These calculated values have been blurred a little, so none is exact.

In the case of interstitial Sn diffusion in 3C-SiC (No. 216, charge state +4), the Em (3D) from approximate HSE06 is about 5.1 eV.
Modelling interstitial Fe diffusion in orthorhombic Si2N2O (No. 36, charge state +2, unpaired electrons: 4) with approximate HSE06, one finds that the migration energy (Em) parallel to [0 0 1] is 1.0 eV.
Within the approximate HSE06 approximation, the 2D migration barrier in the (0 0 1) plane for Pd migration by the interstitial mechanism in InGaAs2 (P-4m2, ordered zinc-blende, charge 0) takes the value 0.5 eV.
This section concerns interstitial As diffusion in 3C-SiC (No. 216, charge state +1, unpaired electrons: 2) (remark: If the spin changes on the way, to 0 unpaired electrons, the barrier in r2SCAN could be as low as 3.18 eV; If the spin changes on the way, to 0 unpaired electrons, the barrier in HSE06 could be as low as 3.10 eV), whose Em (3D) in approximate HSE06 is about 3.48 eV.
The approximate HSE06 value of the migration energy (Em) parallel to [1 0 1] for interstitial Mn diffusion in monoclinic HfO2 (No. 14, charge state +2, unpaired electrons: 3) (remark: If the spin changes on the way, to 5 unpaired electrons, the barrier in r2SCAN could be as low as 2.97 eV; If the spin changes on the way, to 5 unpaired electrons, the barrier in HSE06 could be as low as 2.69 eV) is about 3.07 eV.
In the case of interstitial Na diffusion in β-Ga2O3 (No. 12, charge state +1), the migration energy (Em) parallel to [0 1 0] from approximate r2SCAN is about 0.06 eV.
System: interstitial La diffusion in hexagonal BN (No. 194, charge state +3); functional: approximate r2SCAN; 2D migration barrier in the (0 0 1) plane: about 0.14 eV.
The predicted Em (3D) for F migration by the interstitial mechanism in LaAlO3 (R-3c, rhombohedral, charge -1), using approximate r2SCAN, is about 1.03 eV.
The approximate r2SCAN prediction for the migration energy (Em) parallel to [0 0 1] of Sb migration by the interstitial mechanism in HfSiO4 (I41/amd, zircon-type, charge -1) is 0.59 eV.
For interstitial Ag diffusion in bixbyite Y2O3 (No. 206, charge state +1), the Em (3D) at the approximate r2SCAN level of theory is 0.39 eV.
Note that the approximate r2SCAN migration energy (Em) parallel to [1 0 0] for interstitial Sb diffusion in ordered zinc blende In0.5Ga0.5As (No. 115, charge state +1) (remark: The search reached its limit of time before it had tried every likely hop, so a lower path is likelier than usual) is 0.8 eV.
Next is Sc migration by the vacancy mechanism in MgO (Fm-3m, rock-salt, on Mg's site, paired with a vacancy of Mg, charge -1), where approximate r2SCAN puts the Em (3D) at 3.35 eV.
